Estimates, from a fitted model

# ML-estimated bandgap [eV]; ML-estimated volume per atom [Å³]; ML-estimated heat conductivity [W m⁻¹ K⁻¹]; ML-estimated shear modulus [GPa]
Cr0.67S1.8Se0.2 1.06 18.20 3.51 34
cubic KAg2Sb (Fm-3m, cubic) 0.73 25.3 5.2 11
InAg1.75Sb5.75Te8.8Se2.2 0.46 29.9 0.485 16
InSeBr 2.49 30.2 1.58 10
Mn4Hg2O9 1.50 11.80 2.88 43
ZnGeN1.99C0.01 3.15 11.44 23.5 100
BaAg2SiSe4 1.79 25.8 0.469 16
KIn0.06Ga0.94S2 3.47 25.1 1.94 14
Cs3Sc3GeF16 7.89 16.67 1.17 19
K2Mg0.2Hg2.8Te4 1.40 33.8 0.333 9
ZrSnTe2.4S1.6 0.64 27.7 1.28 18
Eu3.6Sm0.4Au2O9 (Pbcn) 2.11 13.97 3.21 52
KSi2N3 5.27 11.67 18.1 110
Sb4(TeS)3 0.74 28.3 0.80 16
Gd4ZrS4O4 2.28 17.65 1.57 54
GdCoO3 1.27 10.54 5.6 90
Ti7Zn3O19 3.26 11.43 3.62 63
K4Hf0.4Zr4.6O12 4.96 14.46 3.75 71
Cu2.07Ba0.0106Zn1.0494Ge0.86Sn0.1Se4 1.35 21.9 2.64 27
BaHgSe4Sn 2.21 31.1 0.52 15
Pd0.25Ti0.75O2 1.98 10.67 5.9 90
Al2.1Ga0.9Si0.0003N3 5.01 10.73 29.6 120
Na5InSe4 2.59 26.2 1.38 12
Ni0.603Pd0.067Ce0.22TiO3 1.87 10.52 2.61 80
LiMgP0.75V0.25O4 3.76 10.31 3.20 59
Rb0.7Tl0.3MnSb 0.65 30.4 2.08 15
GeO 1.97 15.04 6.4 33
Ag2.52CdAs0.48Se4 0.79 25.2 0.396 13
SnFeS3.6Se0.4Cu2 1.30 20.1 2.36 26
Cs4ErCr4BiO17 2.11 19.00 1.07 16
SnPb2S4 1.21 25.2 0.79 18
LuCd4Fe3O10 2.05 12.20 3.66 52